Output of a DFT surrogate for known or invented materials

[ML-r2SCAN] BaSr5V2O8(PO4)2 (space group P-1): clamped-ion dielectric permittivity ε(∞) = 3.1
[ML-HSE06] magnesium gallium oxide (Mg2Ga2O5) (space group Pbam): clamped-ion dielectric permittivity ε(∞) = 3.3
[ML-r2SCAN and r2SCAN+rVV10] GeSbS (space group Pnna): clamped-ion dielectric permittivity ε(∞) = 9
[ML-r2SCAN] InF3 (space group R-3m): electronic part of the relative permittivity at the r²SCAN level = 2.2
[ML-r2SCAN] strontium titanium oxide (Sr3Ti2O7) (space group P4/mmm): electronic part of the relative permittivity at the r²SCAN level = 5.0
[ML-r2SCAN] sodium thorium tin phosphide (NaThSnP3) (space group Cmcm): electronic part of the relative permittivity at the r²SCAN level = 9
[ML-r2SCAN] lithium yttrium aluminum oxide (LiYAl4O8) (space group F-43m): clamped-ion dielectric permittivity ε(∞) = 3.2
[ML-HSE06] barium neodymium copper sulfide (Ba2NdCuS6) (space group C2/m): clamped-ion dielectric permittivity ε(∞) = 6.8
[ML-r2SCAN] RbSn2AlTe4 (space group I-42m): clamped-ion dielectric permittivity ε(∞) = 11
[ML-r2SCAN0] rubidium hafnium magnesium oxide (Rb2Hf4Mg3O13) (space group C2/m): clamped-ion dielectric permittivity ε(∞) = 2.9
[ML-r2SCAN] LiBrO4·H2O (space group C2/c): clamped-ion dielectric permittivity ε(∞) = 2.5
[ML-r2SCAN] zirconium titanium vanadium oxide (ZrTi7V16O56) (space group C2/c): electronic part of the relative permittivity at the r²SCAN level = 4.8
[ML-r2SCAN] C8H24N7Ta (space group C2/m): electronic part of the relative permittivity at the r²SCAN level = 2.8
[ML-r2SCAN and r2SCAN+rVV10] GaSbF8 (space group P21/m): clamped-ion dielectric permittivity ε(∞) = 2.2
[ML-r2SCAN and r2SCAN+rVV10] calcium magnesium fluoride (CaMg2F6) (space group Im-3): clamped-ion dielectric permittivity ε(∞) = 2.0
[ML-r2SCAN] cesium rubidium cadmium fluoride (Cs2Rb2Cd3F10) (space group P2221): electronic part of the relative permittivity at the r²SCAN level = 2.4
[ML-HSE06] (NH4)2Bi2B2As4S16(SH)2 (space group P-1): clamped-ion dielectric permittivity ε(∞) = 5.2
[ML-r2SCAN+U and HSE06] iron hafnium fluoride (FeHf2F11) (space group Ibam): clamped-ion dielectric permittivity ε(∞) = 2.4
[ML-HSE06] magnesium gallium oxide (space group Fd-3m): clamped-ion dielectric permittivity ε(∞) = 3.3
[ML-r2SCAN+U and HSE06] CsNaHfTe2S (space group P-1): clamped-ion dielectric permittivity ε(∞) = 5.0
[ML-r2SCAN] lithium bismuth telluride (Li3BiTe3) (space group R-3): electronic part of the relative permittivity at the r²SCAN level = 8
[ML-HSE06] SrAl2O(LuO3)2 (space group R-3c): clamped-ion dielectric permittivity ε(∞) = 3.1
[ML-HSE06] strontium calcium oxide (Sr8Ca2O11) (space group P-1): clamped-ion dielectric permittivity ε(∞) = 3.3
[ML-HSE06] AlVO4 (space group I41/amd): clamped-ion dielectric permittivity ε(∞) = 4.0